Surrogate-model predictions

compound	symmetry	system	theory	remark	result
beta-Ga2O3	-	nearest-neighbour configuration of a single Na atom replacing Ga and one Y atom in place of a host Ga atom	estimated HSE06	shallow levels aren't counted	thermodynamic charge transition level (0/-1) from the valence band 1.29 eV
ZnSe	F-43m	mobile interstitial Sb, q = 0, zinc-blende	estimated r2SCAN	-	migration barrier 0.64 eV
SiC	-	H_Si with a neighbouring V_Si, q = -2, 4H	ML-estimated r2SCAN	-	migration barrier 4.44 eV
2H-MoS2	P63/mmc	1NN complex of one Cr atom in an interstitial position with the Cl_S substitutional defect	estimated HSE06	-	pair binding energy for a Fermi level at mid-gap 0.24 eV
α-quartz SiO2	-	Fe_i-K_i complex	surrogate HSE06	-	defect-pair binding energy for Fe_i(+1) + K_i(+1) → Fe_i–K_i(+2) -0.95 eV
bixbyite Sc2O3	-	Pt atom at an interstitial site, q = +4	ML-r2SCAN	-	kinetic barrier to long-range diffusion 2.25 eV
wurtzite ZnO	P63mc	Sr in place of one Zn atom beside Ga in place of one O atom	estimated HSE06	shallow levels aren't counted	thermodynamic charge transition level (+3/+1) from the valence band 1.07 eV
bixbyite In2O3	-	substitutional Ge on the In site adjacent to a single Y atom replacing In	ML-predicted HSE06	-	binding energy (positive if they attract) (Fermi level at the host's own trapped hole's level) 0.08 eV
rock-salt MgO	-	nearest-neighbor pair of a missing oxygen atom and substitutional chlorine on the oxygen sublattice	ML-predicted HSE06	-	binding energy evaluated at the valence band's top -0.51 eV
zinc-blende GaAs	F-43m	nearest-neighbor pair of a sodium interstitial and bromine in place of one arsenic atom	ML-HSE06	-	binding energy with the Fermi level at the conduction band's bottom 0.24 eV
rutile SnO2	-	Ca-on-Sn substitution paired with substitutional Ge on the Sn site at nearest-neighbour distance	estimated HSE06	-	binding energy (positive if they attract) (Ca_Sn(0) + Ge_Sn(+1) → Ca_Sn–Ge_Sn(+1)) 0.81 eV
theta-Al2O3	-	Ca on the Al sublattice next to Ca at a site normally held by Al	estimated HSE06	-	complex binding energy with E_F at the valence band's top 0.34 eV
hexagonal GeO2	-	Al on Ge's site next to As on O's site	ML-predicted HSE06	shallow levels aren't counted	(-1/-2) level measured from the valence band maximum 4.54 eV
w-AlN	-	complex of substitutional P on the N site and an empty N lattice site at nearest-neighbour separation	ML-estimated HSE06	shallow levels aren't counted	thermodynamic charge transition level (-1/-2) from the valence band 5.38 eV
CdTe	F-43m	mobile interstitial C [+4], zinc-blende	estimated HSE06	-	energy barrier for diffusion (excluding formation) 1.32 eV
crystalline InGaZnO4, with Ga and Zn ordered in rows	-	+2 state of Te in interstitial configuration	surrogate r2SCAN	-	diffusion barrier 1.06 eV
C	Fd-3m	Cr_i defect paired with a single As atom replacing C at nearest-neighbour distance	ML-HSE06	shallow levels aren't counted	ε(+3/+2) − E_V 0.65 eV
silicon (Si)	-	defect pair of a C interstitial and a vanadium interstitial	ML-estimated hybrid DFT (HSE06)	-	pairing energy (isolated defects minus complex) for (Cᵢ–vanadiumᵢ)⁰ from Cᵢ⁰ + vanadiumᵢ⁰ 2.29 eV
m-HfO₂	-	hafnium-site aluminum neighboring an interstitial vanadium atom	ML-predicted DFT-HSE06	shallow levels aren't counted	(-1/-2) level relative to the valence band maximum 5.25 eV
rutile (TiO2)	-	nearest-neighbour pair of the K_i defect and an extra H atom between lattice sites	surrogate HSE06	-	complex binding energy with E_F at mid-gap 0.03 eV
monoclinic ZrO2	-	Na occupying one Zr site with one Ga atom in place of a host Zr atom as its nearest neighbour	surrogate HSE06	-	defect-pair binding energy for Ga_Zr(0) + Na_Zr(-1) → Ga_Zr–Na_Zr(-1) 1.17 eV
wurtzite GaN	-	molybdenum substituting for gallium paired with an oxygen interstitial	surrogate HSE06	-	fixed-charge binding energy (q = 0) 1.57 eV
hexagonal boron nitride	-	P replacing N next to vanadium in an interstitial position	ML-HSE	-	binding energy (positive if they attract) (P_N(0) + vanadium_i(-1) → P_N–vanadium_i(-1)) 2.57 eV
beta-Si3N4	-	single Cr interstitial in the first coordination shell of a vacancy on the N sublattice	surrogate HSE06	-	binding energy (Fermi level at the conduction band's bottom) 2.43 eV
bixbyite Y2O3	-	one C atom in place of a host Y atom paired with Ca occupying one Y site at nearest-neighbour distance	estimated HSE06	-	complex binding energy for total charge 0 0.62 eV
Hf0.5Zr0.5O2 in hafnia's polar orthorhombic form, with Hf and Zr in alternate (001) planes	-	C on O's site next to S on O's site	estimated HSE06	shallow levels aren't counted	thermodynamic charge transition level (+1/0) from the valence band 3.05 eV
tetragonal SrTiO3	I4/mcm	aluminum on the titanium site next to chlorine replacing an oxygen atom	estimated HSE06	-	reaction energy gain for Al_Ti(0) + Cl_O(+1) → Al_Ti–Cl_O(+1) 0.32 eV
LiTaO3	R3c	Bi migration by the interstitial mechanism, rhombohedral, charge +1	ML-estimated HSE06	-	migration energy 1.14 eV
tungstenite (WS2)	P63/mmc	nearest-neighbor pair of a Se_S substitution and Be replacing a W atom	ML-HSE06	shallow levels aren't counted	transition level above valence band (-2/-3) 1.12 eV
bulk 2H-WSe2	-	B on W's site next to P on Se's site	ML-predicted HSE06	shallow levels aren't counted	transition level above valence band (-1/-2) 0.78 eV
zircon, ZrSiO4	-	vacancy-assisted N on O sites (with V_O) in the +3 charge state	ML-predicted r2SCAN	-	migration barrier 2.12 eV
zinc-blende GaP	F-43m	nearest-neighbour pair of the W_Ga substitutional defect and Cd occupying one Ga site	estimated HSE06	shallow levels aren't counted	E(0/-1) − E_VBM 1.78 eV